Q: What does ML-hybrid DFT (HSE06) give for CsInReO4Cl3 (P1)?
A: The estimated band gap is 4.28 eV.

Task: estimate the ML-hybrid DFT (HSE06) result for BaPdTe (P21/c).
Answer: estimated band gap 0.76 eV

Q: What does ML-DD-r2SCANH with spin-orbit coupling give for K3YAc2Te6 (C2/m)?
A: The estimated band gap is 2.69 eV.

Task: estimate the ML-hybrid DFT (HSE06) result for Ca4MgTa10O30 (P-6).
Answer: estimated band gap 4.74 eV